Learned estimates of DFT results for materials that may not exist (not simulated directly):

BaCu₂Al (Pm); ML-DFT-r2SCAN; estimated band gap: 0.00 eV
SnSe₂ monolayer/Mg(10-10); ML-r2SCAN+rVV10 with HSE06 band edges (remark: this method failed a lab check); n-type SBH: 0.04 eV
Fe(110) on Ti-ended Ti3AlC2(0001) (312 MAX structure); ML-r2SCAN+rVV10 (remark: this method failed a lab check); work of separation (WoS): 4.70 J m⁻²
non-crystalline Si₀.₆₂La₀.₃₈O₁.₈₁; an ML model of a learned potential; volumetric mass density: 3.95 g/cm³
Ti₅Mn₂Cu₁₀Ni₁₂Sn (P2/m); ML-DFT-r2SCAN; estimated band gap: 0.00 eV
TaFeRuIn (F-43m); ML-r2SCAN+rVV10; formation energy: -0.13 eV atom⁻¹
(0 0 1)-oriented MgAc₂TeN₂ surface (P2₁/m); ML-DFT-r2SCAN; ionization potential (IP): 3.78 eV
Sb₂O₃(100) covered by Cd(0001); ML-r2SCAN+rVV10 (remark: this method failed a lab check); work of separation (WoS): 0.25 J m⁻²